Machine-learning estimates, not calculations

formula, space group, case, method, result
3C-SiC, F-43m, nearest-neighbour pair of the Cl_Si substitutional defect and substitutional P on the Si site, ML-predicted HSE06, binding energy of the complex formed via Cl_Si(-1) + P_Si(+1) → Cl_Si–P_Si(0) 0.89 eV
α-Al2O3, -, nearest-neighbour pair of Sn substituting for Al and the Cu_i defect, estimated HSE06, charge-conserving binding energy for Sn_Al(+1) + Cu_i(+1) → Sn_Al–Cu_i(+2) -0.27 eV
monoclinic HfO2, P21/c, W_Hf-Li_i pair, ML-predicted HSE06, equilibrium binding energy at the host's own trapped hole's level -0.2 eV